Crystal  Symmetry  Functional  Room-temperature resistivity [μΩ-cm]
cubic double perovskite Ba2YIrO6  -  ML-PBEsol  66
Ti3AgIn2  P-3m1  ML-PBEsol  64
La6Be3Cu9Hg3O17  I4/mmm  ML-PBEsol+SOC  31.5
AuCrAs4  P2/m  ML-PBEsol  60
La20Ge3Bi12As3P  R3m  ML-r²SCAN  119
TaNb2Fe  Amm2  ML-r²SCAN  31.7
Hf4MgC5  I4/m  ML-r²SCAN  15.2
NbPdSi  Pnma  ML-r²SCAN  77
Fe2PS3  P21/c  ML-r²SCAN  66
LaZn3In  Cmme  ML-PBEsol+SOC  23.3
V3B2  P4/mbm  ML-r²SCAN  9.7
La3Y9Mn6Zn4Sn2  P3m1  ML-PBEsol  224